formula, symmetry, system, functional, remark, result
Rh (001) bonded to AlN (11−20) (wurtzite type), -, -, ML-r2SCAN+rVV10 with HSE06 band edges, -, n-SBH 3.32 eV
Zn3P2S8, C2, -, ML-DFT-r2SCAN, -, ε∞ (r2SCAN) 5.30
YPt2 deposited on In2AsP (110), -, -, ML-r2SCAN with HSE06 band edges, this method failed a lab check, n-SBH -0.15 eV
Br9I2Rb3Sn, Pbam, -, ML-r2SCAN+rVV10 and HSE06, -, electronic dielectric constant 3.90
F10O20Pb6Te5Zn4, P2/c, -, ML-DFT-HSE06, -, electronic dielectric constant 3.69
Co4Ga3Li(116) surface, I4/mmm, -, ML-r2SCAN+rVV10, -, surface formation energy 2.00 J/m²
R-3m As(0001) on Pm-3m ScF3(100), -, -, ML-r2SCAN+rVV10, this method failed a lab check, work of separation W_sep 0.17 J/m²
junction between PbTiO3 and SrZr0.75Hf0.25O3 on a (001) SrTiO3 substrate, -, -, an ML model of a dielectric-dependent hybrid with spin–orbit coupling, this method failed a lab check, barrier height for electrons going from PbTiO3 to SrZr0.75Hf0.25O3 2.06 eV
C12H8FeN2, P2_1/m, -, ML-r2SCAN+rVV10, -, electron effective mass 4.7 m₀
Rb2TeS3, Pnma, "neutral S vacancy, S-rich", ML-DFT-r2SCAN, -, formation enthalpy 1.06 eV
Zn5O3, Cmcm, -, ML-r2SCAN+rVV10, -, modulus of elasticity in shear 27.6 GPa
Cmcm Ta3N5(001) on I-4 ZnGa2S4(100), -, -, ML-r2SCAN+rVV10, this method failed a lab check, work of separation W_sep 0.41 J/m²
Lu3Zn6Cu3W2Se9O9, R3m, -, ML-r2SCAN+rVV10, -, E_form -1.60 eV per atom
crystalline HfTiN2 on amorphous ZrO2, -, -, ML-DFT-r2SCAN, a learned potential made the glass; this method failed a lab check, metal gate effective work function 3.54 eV
FrGa8Rb4Te12Tl3, P3, -, ML-r2SCAN+rVV10, -, electron effective mass 0.43 m₀
V2AlC (0001) (P6_3/mmc) on a ZrGeO4 (112) (I4_1/a) substrate, -, -, ML-r2SCAN+rVV10 with HSE06 band edges, this method failed a lab check, n-SBH 1.38 eV
RhFe4Al8, I4/mmm, -, ML-DFT-r2SCAN, without LO-TO splitting, top zone-centre optical mode 403 cm⁻¹
CaF7NiY, Pnma, -, ML-r2SCAN+U and HSE06, -, electronic dielectric constant 2.23
Pt with W in solid solution (800 K), -, -, ML-DFT-r2SCAN, -, segregation free energy at grain boundaries (ΔF_seg) -0.02 eV
PrCsSb2, P3m1, -, ML-DFT-r2SCAN, -, electrical resistivity at 300 K 81 uOhm cm
KO3Pd2, R-3m, -, ML-r2SCANh, -, εs 7.7
melt-quenched amorphous Al30.7Hf4.8Sr4.4O60.1, -, -, ML-r2SCAN+rVV10, a learned potential made the glass, ρ 4.22 g/cm3
K (110) bonded to B-terminated VB2 (0001) (aluminium diboride type), -, -, ML-r2SCAN+rVV10, this method failed a lab check, work of separation W_sep 1.77 J/m²
MgZn2SnPN5, P21, Al on Sn's site, "an ML model of the study of a defect (r2SCAN+rVV10, against HSE06's band edges, with one trapped carrier's self-interaction removed)", further charges may be stable, ΔEf of the defect at midgap under optimal growth conditions for its formation 0.45 eV
La2NiO6Os, P2_1/c, missing oxygen atom, ML-r2SCAN with HSE06 band edges, further charges may be stable, ε(+/0) − Ev 0.89 eV
BaBe2O4Zn, P-62c, "oxygen antisite on the barium site, in the growth that favours it most", ML-r2SCAN with HSE06 band edges, further charges may be stable, defect formation energy at mid-gap 3.00 eV
Ca3Ge8Ni2Zn8, C2/m, -, ML-DFT-r2SCAN, -, modulus of elasticity in shear 37.2 GPa
In (001)–ML SnS2 interface, -, -, ML-r2SCAN+rVV10, -, Wad (unrelaxed) 0.86 J/m²
ZrNi2Ga deposited on O-terminated diamond (110), -, -, ML-r2SCAN with HSE06 band edges, this method failed a lab check, n-SBH 3.83 eV
Cu (110)–ML antimonene interface, -, -, ML-r2SCAN+rVV10, -, Wad (unrelaxed) 1.31 J/m²
melt-quenched amorphous GeAsSe (atomic ratio Ge:As:Se = 18:16:66), -, -, ML-r2SCAN+D3, a learned potential made the glass, formation energy per atom (ΔEf) -0.11 eV per atom
Ti3C2Cl2–ML PdSe2 interface, -, -, ML-r2SCAN+rVV10, -, Wad (unrelaxed) 0.21 J/m²